Estimated by a model fitted to DFT

1. Sc(0001) on W-ended WC(0001) (tungsten carbide structure): ML-estimated r2SCAN+rVV10 (remark: this method has passed no lab check, and failed one on pairs that react) interfacial cleavage energy 4.1 J/m²
2. MgCu2(111)/B(10-11): ML-estimated r2SCAN+rVV10 (remark: this method failed a lab check: work of separation) work of separation (WoS) 3.87 J/m²